Estimates for ideal, clean interfaces

Crystal, Functional, Remark, Result
NaF (001) (rock salt structure) covered by Nb (110), ML-predicted r²SCAN+rVV10, this method failed a lab check: a work of adhesion's change between two substrates, separation work 0.45 J m-2
Cmcm Hf3AlN(001) on I4/mmm Dy2O2Te(101), ML-predicted r²SCAN+rVV10, this method failed a lab check: work of separation, ideal work of separation (W_sep) 1.94 J m-2
Ir2P (100) on an YPtSb (110) substrate, ML-predicted r²SCAN+rVV10, this method failed a lab check: work of separation, ideal work of separation (W_sep) 3.28 J m-2
Ga2S3 (010) on a LaCuO2 (01-12) substrate, ML-predicted r²SCAN+rVV10, -, ideal work of separation (W_sep) 0.67 J m-2
P63/mmc Ti3AlC2(0001) on Pnnm InS(101), ML-predicted r²SCAN+rVV10, this method failed a lab check: work of separation, ideal work of separation (W_sep) 3.49 J m-2
Ti5Se4 (100) on a Cs2SnCl6 (111) substrate, ML-predicted r²SCAN+rVV10, this method failed a lab check: work of separation, ideal work of separation (W_sep) 0.44 J m-2
Fm-3m YSb(100) on Cmce P(010), ML-predicted r²SCAN+rVV10, this method failed a lab check: work of separation, ideal work of separation (W_sep) 0.55 J m-2
P63/mmc RhTe(10-11) on P63/mcm Hf5Si3(0001), ML-predicted r²SCAN+rVV10, -, ideal work of separation (W_sep) 3.75 J m-2
Fm-3m AcH2(111) on Fm-3m Cs2PbCl6(111), ML-predicted r²SCAN+rVV10, this method failed a lab check: work of separation, ideal work of separation (W_sep) 2.61 J m-2
Ta2AlC (0001) on a FePt (001) substrate, ML-predicted r²SCAN+rVV10, -, ideal work of separation (W_sep) 6.03 J m-2
hexagonal C (0001) on a GaSb (110) substrate, ML-predicted r²SCAN+rVV10, this method failed a lab check: work of separation, ideal work of separation (W_sep) 0.23 J m-2
Ir4Si5 (001) on a PtGe (011) substrate, ML-predicted r²SCAN+rVV10, -, ideal work of separation (W_sep) 2.92 J m-2
P63/m Si3N4(10-10) on Fm-3m K2Te(111), ML-predicted r²SCAN+rVV10, -, ideal work of separation (W_sep) 1.26 J m-2
R-3m Pt2Te3(0001) on P21212 Pd7Se4(010), ML-predicted r²SCAN+rVV10, -, ideal work of separation (W_sep) 1.16 J m-2
NiB (110) on a SrNbO3 (100) substrate, ML-predicted r²SCAN+rVV10, -, ideal work of separation (W_sep) 2.99 J m-2
Ni2In3 (10-10) on a Cu3Ge (001) substrate, ML-predicted r²SCAN+rVV10, -, ideal work of separation (W_sep) 2.26 J m-2